Sr$_2$FeSbO$_6$ [Fm$\bar{3}$m], (311) facet by ML-r2SCAN+U => valence band maximum below the vacuum level 4.8 eV
Ti$_2$ON$_2$ [C2/m], (001) facet by ML-r2SCAN meta-GGA => valence band maximum below the vacuum level 6.3 eV
C12H8N4Se2 [P21/c], (100) surface by ML-r2SCAN+rVV10 => valence band maximum below the vacuum level 5.2 eV
Hf$_3$Cd$_{10}$Sn$_2$Te$_{20}$ [P4mm], (110) facet by ML-r2SCAN meta-GGA => valence band maximum below the vacuum level 5.2 eV
SrCoOS [P63mc], (11-20) surface by ML-r2SCAN+rVV10 => valence band maximum below the vacuum level 4.2 eV
TlAc$_2$PaS$_6$ [P$\bar{1}$], (1$\bar{2}$0) facet by ML-r2SCAN meta-GGA => valence band maximum below the vacuum level 5.5 eV
HfO$_2$ [P2$_1$/c], (001) facet by ML-r2SCAN meta-GGA => valence band maximum below the vacuum level 7.2 eV
Fr$_3$B$_6$O$_{10}$F [R3m], (11$\bar{2}$0) facet by ML-r2SCAN+rVV10 => valence band maximum below the vacuum level 5.1 eV
BiOAt [P4/nmm], (001) facet by ML-r2SCAN+D4 => valence band maximum below the vacuum level 6.2 eV
MnGa$_2$GeN$_4$ [I$\bar{4}$2m], (102) facet by ML-r2SCAN meta-GGA => valence band maximum below the vacuum level 4.8 eV
CaRhF$_5$ [C2/c], (11$\bar{1}$) facet by ML-r2SCAN meta-GGA => valence band maximum below the vacuum level 6.4 eV
Ho$_4$Bi$_2$O$_9$ [P$\bar{3}$m1], (0001) facet by ML-r2SCAN meta-GGA (remark: 4f levels left out) => valence band maximum below the vacuum level 4.6 eV